Formula, Space group, System, Method, Remark, Result
MnLa2F8, C2/m, -, ML-r2SCAN, -, hole mass 24.1 m_e
Ni3Ta2S8, Pbam, "neutral Ta monovacancy (V_Ta), in the tantalum-rich limit", ML-r2SCAN, -, formation energy 6.93 eV
KSn6Te2, P-62m, -, ML-r2SCAN, -, shear modulus 10.5 GPa
Co6Cr3V3N4, Fd-3m, "neutral N monovacancy (v_N), in the nitrogen-rich limit", ML-r2SCAN, -, formation energy 1.91 eV
Mn4GaSn3, Pm, (011) surface, ML-RPBE, -, adsorption energy of OOH by RPBE 2.99 eV
a-SiB0.515, -, -, ML-r2SCAN, a learned potential made the glass, density 4.03 g/cm³
"β-Al0.5In0.25Ga1.25O3/β-(Al0.75In0.25)2O3 heterojunction, (−201) orientation, at the in-plane lattice constant of β-Ga2O3", -, -, an ML model of a dielectric-dependent hybrid + spin-orbit coupling, this method failed a lab check, electron barrier from the first layer into the second 0.73 eV
Ge (111)–WN interface, -, -, ML-r2SCAN, -, interface energy -0.86 J/m²